ML estimates for materials that may not exist.

| formula | symmetry | theory | surface energy [J/m2] |
|---|---|---|---|
| Au2BaSe4V(031) surface | I222 | ML-r²SCAN+rVV10 | 0.37 |